The room-temperature ML-estimated band gap E_g of Sr2GeO4 is 6.00 electron-volts.
The room-temperature ML-estimated band gap E_g of Eu₀.₅Se₀.₅Al₂Sb₂ is 1.36 electron-volts.
The room-temperature ML-estimated band gap E_g of BRuS is 0.35 electron-volts.
The room-temperature ML-estimated band gap E_g of Na2SeBr6 is 2.24 electron-volts.
The room-temperature ML-estimated band gap E_g of ClHg₂Sb₃ is 0.47 electron-volts.
The room-temperature ML-estimated band gap E_g of the aluminum cadmium chloride AlCdCl₄ (#112) is 5.00 electron-volts.
The room-temperature ML-estimated band gap E_g of Bi₂Br₉K₃ is 2.60 electron-volts.
The room-temperature ML-estimated band gap E_g of Cu₁.₉₂I₀.₀₁₂N₀.₁₀₈O₀.₉₆ is 2.17 electron-volts.
The room-temperature ML-estimated band gap E_g of the rubidium titanium silver selenide Rb₂TiAg₂Se₄ is 1.57 electron-volts.
The room-temperature ML-estimated band gap E_g of the sodium hafnium copper oxide NaHf₂Cu₃O₆ is 3.44 electron-volts.
The room-temperature ML-estimated band gap E_g of the praseodymium magnesium phosphide PrMg₃P₃ is 0.80 electron-volts.
The room-temperature ML-estimated band gap E_g of the cadmium gallium silver selenide Cd₂GaAgSe₄ is 1.78 electron-volts.
The room-temperature ML-estimated band gap E_g of PrSbTe₄ is 0.19 electron-volts.
The room-temperature ML-estimated band gap E_g of Bi₂C₂O₇ (#225) is 2.83 electron-volts.
The room-temperature ML-estimated band gap E_g of the indium aluminum nitride In₀.₁Al₀.₉N is 4.79 electron-volts.
The room-temperature ML-estimated band gap E_g of the potassium gallium telluride KGaTe₂ is 1.81 electron-volts.